{"formula": "Ca2SnO4", "sg": "Pmn21", "xc": "ML-r2SCAN+rVV10", "bulk elastic modulus [GPa]": 133}
{"formula": "In8As7N", "sg": "F-43m", "xc": "ML-r2SCAN", "bulk elastic modulus [GPa]": 62}
{"formula": "Tl4Ru(CO2)6", "sg": "R-3", "xc": "ML-r2SCAN", "bulk elastic modulus [GPa]": 20.6}
{"formula": "In2Ga4Co3Pd13", "sg": "P2221", "xc": "ML-r2SCAN", "bulk elastic modulus [GPa]": 165}
{"formula": "Ce4GeSe2S", "sg": "P2/m", "xc": "ML-r2SCAN+rVV10", "bulk elastic modulus [GPa]": 63}
{"formula": "Li2Cd5", "sg": "C2/c", "xc": "ML-r2SCAN", "bulk elastic modulus [GPa]": 45.3}
{"formula": "MgNiPt", "sg": "Cmcm", "xc": "ML-r2SCAN", "bulk elastic modulus [GPa]": 149}
{"formula": "La3CuSiBS8", "sg": "P-1", "xc": "ML-r2SCAN", "bulk elastic modulus [GPa]": 58}
{"formula": "TeO3", "sg": "P63", "xc": "ML-r2SCAN+U", "bulk elastic modulus [GPa]": 104}
{"formula": "TaW3N6", "sg": "P63/mcm", "xc": "ML-r2SCAN", "bulk elastic modulus [GPa]": 280}
{"formula": "YbZn11", "sg": "I41/amd", "xc": "ML-r2SCAN", "bulk elastic modulus [GPa]": 89}
{"formula": "KSbS3", "sg": "P-1", "xc": "ML-r2SCAN+rVV10", "bulk elastic modulus [GPa]": 18.0}
{"formula": "Y4Mg2CoAg5Sn", "sg": "I4/mmm", "xc": "ML-r2SCAN", "bulk elastic modulus [GPa]": 72}
{"formula": "ScAg2Sb", "sg": "P4/mmm", "xc": "ML-r2SCAN", "bulk elastic modulus [GPa]": 85}
{"formula": "Ho2HfAlSb6", "sg": "I4/m", "xc": "ML-r2SCAN+rVV10", "bulk elastic modulus [GPa]": 72}
{"formula": "Pu5Sb4Br", "sg": "Immm", "xc": "ML-r2SCAN+rVV10", "bulk elastic modulus [GPa]": 53}